Estimated by a model fitted to DFT

Q: What does ML-r2SCAN+rVV10 give for YH2(110) [Fm-3m] grown on TlI(010) [Cmcm] (remark: this method failed a lab check: work of separation)?
A: The work of separation is 0.87 J/m².

Task: estimate the ML-r2SCAN+rVV10 result for Ru5Si3(110) [Pbam] grown on Hf5Si3(10-10) [P6_3/mcm].
Answer: work of separation 4.9 J/m²

Task: estimate the ML-r2SCAN+rVV10 result for SrPd2(111) [Fd-3m] grown on CdAs2(100) [I4_122] (remark: this method failed a lab check: work of separation).
Answer: work of separation 1.86 J/m²

Task: estimate the ML-r2SCAN+rVV10 result for Pd3S(111) [Cmcm] grown on TaB(111) [Cmcm].
Answer: work of separation 4.01 J/m²

Q: What does ML-r2SCAN+rVV10 give for Pm-3m ScPt(111) on I4/m Ga2Te5(101) (remark: this method failed a lab check: work of separation)?
A: The work of separation is 2.06 J/m².

Task: estimate the ML-r2SCAN+rVV10 result for P6/mmm LaZn5(0001) on Fm-3m Rb2Se(111) (remark: this method failed a lab check: work of separation).
Answer: work of separation 0.71 J/m²

Q: What does ML-r2SCAN+rVV10 give for TaIr3(110) [Pm-3m] grown on HfSi(001) [Pnma]?
A: The work of separation is 4.47 J/m².

Q: What does ML-r2SCAN+rVV10 give for MoSi2(110) [I4/mmm] grown on Pd3Te2(110) [Cmcm]?
A: The work of separation is 2.59 J/m².